Approximate values: calculated results with some random noise added.

Based on approximate HSE06 hybrid DFT, the (1-/2-) thermodynamic transition level below the conduction band edge for Sn on Ga's site next to a vacancy of Ga in zinc-blende GaAs (F-43m) (remark: Sn_Ga–v_Ga can rearrange into a lower defect) is estimated at about 1.35 eV.
As for lanthanum hopping between interstitial positions in β-gallium oxide (3+ charge state) (remark: r2SCAN's barrier changed by +0.32 eV from the smaller supercell to the larger, so it may not be converged in the cell's size; In r2SCAN a form with the displaced host atom further from the guest, or the host further rearranged, lies up to 0.8 eV below the lowest compact form; The r2SCAN search in 90 sites also met a path whose top is at only about 1.1 eV), the upper bound on the migration barrier in the (2 0 1) plane with approximate r2SCAN meta-GGA comes out at 2.1 eV.
For the complex binding energy (energy released on pairing) for (B(Si)–Cl(C))[1+] from B(Si)[1-] + Cl(C)[2+] for a defect pair of a chlorine-for-carbon substitution and a boron-for-silicon substitution (Cl(C)–B(Si)) in 4H-silicon carbide, the approximate r2SCAN meta-GGA value is 2.44 eV.
The approximate r2SCAN meta-GGA number for the energy to transfer the dopant from the In0.5Al0.5P interior to the interface of S replacing P at the interface between In0.5Al0.5P and the In0.5Ga0.5P(001) substrate (1.55×10¹⁴ atoms/cm²) is 0.0 eV.
